Estimated by a model fitted to DFT

When the nearest-neighbour pair of Cr at an interstitial site and Ta on the Ga sublattice in beta-Ga2O3 in C2/m is calculated with ML-predicted HSE06 (remark: shallow levels aren't counted), the ε(+1/0) referenced to the valence band edge is 3.75 eV.

When a complex of substitutional In on the Si site and P substituting for Si at nearest-neighbour separation in beta-Si3N4 is calculated with estimated HSE06 (remark: shallow levels aren't counted), the transition level above valence band (-2/-4) is 5.54 eV.

We ran ML-predicted HSE06 on a nearest-neighbor pair of an extra, interstitial Hf atom and N on the O site in monoclinic HfO2 in P21/c (remark: shallow levels aren't counted) and found that its +5/+3 level relative to the VBM is 0.68 eV.

We ran ML-HSE06 on one Ge atom in place of a host C atom with Cl on the C sublattice as its nearest neighbour in diamond (remark: shallow levels aren't counted) and found that its transition level above valence band (-1/-2) is 4.85 eV.

We ran ML-predicted HSE06 on substitutional Sr on the Al site immediately neighbouring one H atom in an interstitial position in w-AlN (remark: shallow levels aren't counted) and found that its transition level for +1/0 relative to the VBM is 0.64 eV.

When the nearest-neighbour configuration of the H interstitial and interstitial C in θ-Al2O3 is calculated with surrogate HSE06 (remark: shallow levels aren't counted), the transition level for +3/+2 relative to the VBM is 1.12 eV.

When the 1NN complex of one Be atom in place of a host B atom with the F_i defect in cubic BN is calculated with estimated HSE06 (remark: shallow levels aren't counted), the ε(0/-1) above the valence band maximum is 2.23 eV.